Approximate values from a learned model (not calculations)

LaYSe3 (Pnma)
functional: ML-r²SCAN+rVV10
transverse wave speed c_T: 2.4 km/s

Hf3Pd2Sb3 (P-62m)
functional: ML-r²SCAN
transverse wave speed c_T: 1.9 km/s

NiNCu (P4/nmm)
functional: ML-r²SCAN
transverse wave speed c_T: 2.7 km/s

Y3ScSi2Pd2Ru4 (P4mm)
functional: ML-r²SCAN
transverse wave speed c_T: 2.8 km/s